To the reader: each result here is what a machine-learned model estimates the named functional would give, not a calculation or measurement. Some random noise has been added.

Property: defect binding energy (pair and separate parts all uncharged, positive means bound); system: O on the Si sublattice adjacent to vanadium at an interstitial site in Si (Fd-3m); surrogate HSE06 value: 2.55 eV.
The surrogate r2SCAN+rVV10 number for the work of separation (relaxed, with the impurity staying on whichever surface gives the lower energy) of Cu(111) on Zr-ended ZrB2(0001) (aluminium diboride structure) with 3.3 atoms of B per square nanometre where the two meet (remark: this method has passed no lab check, and failed one on pairs that react) is 4.24 J/m².
The surrogate r2SCAN+rVV10 number for the impurity-modified work of separation of CuPd(110)/fluorite-type PbF2(111) with a sheet density of 1.2e15 Ti atoms per cm² between film and substrate (remark: this method failed a lab check: a work of adhesion's change between two substrates) is about 2.5 J/m2.
As for substitutional Al on the Si site at the interface of Si(110) with an overlayer of NiB (remark: an idealized interface), the segregation energy (dopant energy at the best interface site minus that inside the semiconductor) with surrogate r2SCAN comes out at -1.76 eV.
The value we adopt for the surrogate HSE06 binding energy (energy released when two neutral defects form a neutral pair) of the Ga_Al substitutional defect next to a single H interstitial in Al2O3 (C2/m) is 1.4 eV.
The bulk-to-interface segregation energy obtained with surrogate r2SCAN for the Co interstitial at the SiGe(110) face beneath a layer of Ta (bcc) (remark: an idealized interface) is -2.4 eV.
Q: What is the surrogate r2SCAN solute segregation energy (energy with the dopant at its preferred interface site less that with it in the semiconductor) for Cr at an interstitial site at the interface of amorphous Sn0.6Zn0.4O1.6 on Si(001) (remark: an idealized interface; a learned potential made the glass)? A: -0.7 eV.
Within the surrogate HSE06 approximation, the binding energy (drop in energy from two distant neutral defects to one neutral pair) for a defect pair in zinc-blende GaAs with one W atom in an interstitial position next to Ru substituting for Ga takes the value about 1.07 eV.
Note that the surrogate r2SCAN segregation energy per dopant atom for the Hf_i defect at the interface of Si(111) with an overlayer of PtGe (remark: an idealized interface) is -2.35 eV.
Density functional theory with surrogate HSE06 puts the neutral-state binding energy for the first-neighbour pair formed by an interstitial Sc atom and the Br_C substitutional defect in 4H-SiC at -0.1 eV.
Method: surrogate r2SCAN; property: segregation energy per dopant atom; structure: the Ni interstitial at the interface that Si(110) forms with Au (fcc) (remark: an idealized interface); value: about -1.4 eV.
As for As occupying one O site in the first coordination shell of one vanadium atom in an interstitial position in SnO, the pair binding energy (neutral charge states, negative if unbound) with surrogate HSE06 comes out at about 1.2 eV.
